Surrogate-model predictions

crystal & space group & case & theory & remark & result \\
\hline
zinc-blende ZnSe & - & one F atom in place of a host Se atom paired with the Cd_Zn substitutional defect at nearest-neighbour distance & surrogate HSE06 & - & binding energy (Fermi level at the conduction band's bottom) 0.52 eV \\
NiSi2 & Fm-3m & Y_Ni–V_Ni complex, fluorite-type & ML-r2SCAN & - & rate-limiting migration barrier 3.54 eV \\
diamond cubic Si & Fd-3m & 1NN complex of the Co interstitial with Pt substituting for Si & ML-predicted HSE06 & - & binding energy (Fermi level at mid-gap) 0.72 eV \\
β-Si3N4 & P63/m & complex of substitutional Y on the Si site and one As atom in place of a host Si atom at nearest-neighbour separation & estimated HSE06 & shallow levels aren't counted & ε(0/-2) referenced to the valence band edge 4 eV \\
wurtzite GaN & P63mc & Na substituting for Ga as a nearest neighbour of Hf on the Ga sublattice & surrogate HSE06 & - & binding energy evaluated at mid-gap 1.09 eV \\
2H-WSe2 & - & As_Se substitutional defect immediately neighbouring In substituting for W & estimated HSE06 & shallow levels aren't counted & +1/0 level, VBM-referenced 0.05 eV \\
hafnon (HfSiO4) & - & As_Si-W_Hf pair & ML-estimated HSE06 & - & binding energy (positive if they attract) (As_Si(-1) + W_Hf(-2) → As_Si–W_Hf(-3)) 0.26 eV \\
GaSb & F-43m & Re_Ga bound to a nearest-neighbour Ga vacancy [+1], zinc-blende & ML-estimated r2SCAN & - & activation energy for migration 1.82 eV \\
α-Al2O3 & - & mobile interstitial N in the -1 charge state & ML-predicted r2SCAN & - & migration energy 1.86 eV \\
AlAs & F-43m & Ar on interstitial sites with charge 0, zinc-blende & surrogate r2SCAN & - & migration energy 1.13 eV \\
β-Ga2O3 & - & one Zr atom in place of a host Ga atom with a single Y atom replacing Ga as its nearest neighbour & ML-predicted HSE06 & - & binding energy of the +1 complex 0.07 eV \\
orthorhombic Si2N2O & - & Cl_i interstitial beside As substituting for O & ML-predicted HSE06 & shallow levels aren't counted & ε(0/-1) − E_V 3.35 eV \\
HfZrO4 & Pc & Sb_Zr-Li_i complex, an ordered alloy & ML-estimated HSE06 & - & binding energy of the complex formed via Sb_Zr(-1) + Li_i(+1) → Sb_Zr–Li_i(0) 0.41 eV \\
monoclinic HfO2 & P21/c & Nb_Hf-Be_i complex & ML-predicted HSE06 & shallow levels aren't counted & depth of the -2/-3 level below the CBM 0.06 eV \\
BAs & - & Zr on B moving with a neighbouring V_B [-1], zinc-blende & ML-r2SCAN & - & hopping barrier for long-range diffusion 3.69 eV \\
4H-SiC & - & substitutional Zn on the C sublattice diffusing with a C vacancy, q = -1 & ML-estimated HSE06 & - & migration barrier 4.37 eV \\
monoclinic ZrO2 & P21/c & substitutional Zr on the O sublattice beside Re substituting for Zr & surrogate HSE06 & - & stabilization energy of the pair in Re_Zr(+2) + Zr_O(+6) → Re_Zr–Zr_O(+8) -1.49 eV \\
bulk 2H-MoS2 & - & extra, interstitial Cu atom next to an extra, interstitial H atom & estimated HSE06 & shallow levels aren't counted & transition level above valence band (+2/0) 0.32 eV \\
TiN & Fm-3m & Ni(N) diffusing via V(N), rock-salt & surrogate r2SCAN & - & rate-limiting migration barrier 3.54 eV \\
alpha-Ge & - & O substituting for Ge paired with Se occupying one Ge site at nearest-neighbour distance & ML-HSE06 & - & reaction energy gain for O_Ge(-2) + Se_Ge(+2) → O_Ge–Se_Ge(0) 2.39 eV \\
anatase (TiO2) & - & Be_Ti substitutional defect paired with a single Li interstitial at nearest-neighbour distance & surrogate HSE06 & shallow levels aren't counted & ε(+2/+1) above the valence band maximum 0.67 eV \\
ZnS & - & Br_i carrying total charge +1, zinc-blende & ML-estimated HSE06 & - & migration barrier 0.72 eV \\
InGaZnO4 & P2/m & vacancy on the Ga sublattice and Ge at a site normally held by In on neighbouring sites, an ordered alloy & surrogate HSE06 & shallow levels aren't counted & transition level above valence band (+1/-1) 1.34 eV \\
cubic Sc2O3 & Ia-3 & Ni_Sc substitution beside a Hf_Sc substitution & ML-estimated HSE06 & shallow levels aren't counted & +2/+1 thermodynamic level (from VBM) 0.67 eV \\